Source of all values: a machine-learned model estimating the named method's output, not calculations or measurements. Some random noise has been added.

For Nb on Zn's site next to Nb on Zn's site in wurtzite ZnO (P63mc), the binding energy (positive if they attract) (between neutral defects) at the surrogate DFT-HSE06 level of theory is 0.4 eV.
Using surrogate DFT-HSE06, we find that the neutral-interstitial binding energy for the ZnV complex in diamond cubic Si (Fd-3m, #227) after capturing the aluminum interstitial is 5.0 eV.
Checked the surrogate DFT-r2SCAN dopant segregation energy (positive if the dopant prefers the semiconductor interior to every interface site) for a single tungsten interstitial at the PtGa₂/Si(111) interface (remark: an idealized interface) and got -2.4 eV.
The entry for Sb on O's site next to Zr on Sn's site in alpha-SnO (P4/nmm) records the surrogate DFT-HSE06 E_bind (neutral defects, positive means attraction) as 0.1 eV.
Within surrogate DFT-r2SCAN, the relaxed separation energy per unit area for Cr(110) bonded to Zr-ended Zr₂SnC(0001) with a sheet density of 3.1e14 hydrogen atoms per cm² in between (remark: not checked against measurements) comes to 3.77 J m⁻².
In the case of the (Auᵢ–Sn_{Ge}) defect complex in diamond-cubic Ge (No. 227), the E_bind (neutral defects, > 0 is attractive) from surrogate DFT-HSE06 is 0.0 eV.
Entry for RhO₂ on SiGe(100) with nitrogen at an interstitial site at the interface (remark: an idealized interface): surrogate DFT-r2SCAN segregation energy (dopant energy at the best interface site minus that inside the semiconductor) = about -2.41 eV.
With surrogate DFT-r2SCAN, the interfacial work of separation for the interface between Bi(0001) and GaN(10-10) containing 2.3 atoms of silicon per square nanometre (remark: not checked against measurements) is about 0.6 J m⁻².
Surrogate DFT-HSE06 predicts the E_bind (neutral pair from neutral constituents, energy released on pairing) for molybdenum replacing titanium complexed with the sodium interstitial (Mo_Ti–Naᵢ) in rutile TiO₂ (P4₂/mnm) to be 2.5 eV.
The predicted separation energy per unit area (after relaxation, impurity kept on the side that minimizes the energy) for a layer of Tl(0001) on a substrate of MoSi₂(101) with oxygen at an areal density of 5.3 nm^-2 sandwiched between them (remark: this method has passed no lab check, and failed one on pairs that react), using surrogate r²SCAN+rVV10, is about 1.24 J m⁻².
With the surrogate DFT-r2SCAN functional, the work of adhesion (energy per area to part the interface into relaxed surfaces, leaving the impurity where the energy is lower) for Bi(0001) on Ti-ended Ti₂AlN(0001) with fluorine at a coverage of 1.00 ML between them (remark: not checked against measurements) works out to 0.9 J m⁻².
Density functional theory with surrogate r²SCAN+rVV10 puts the relaxed work of adhesion for Ta-ended tungsten carbide-type TaN(10-12) covered first with oxygen at 11.7 atoms per nm² and then with Ag(111) (remark: this method has passed no lab check, and failed one on pairs that react) at 0.34 J m⁻².
